Estimates, from a fitted model

For each compound: ML-estimated photoemission threshold [eV]; ML-estimated enthalpy of formation [eV/atom]
SrGeSb2 = 4.5, -0.51
CoCSN = 6.2, 0.07
VRhS3 = 6.0, -0.78
Ga6SnTe10 = 5.4, -0.47
Cu1.9Li0.1SnS3 = 5.5, -0.46
SiSe = 5.4, -0.43
CsK2As = 1.8, -0.48
P2Se2O11 = 10.7, -1.44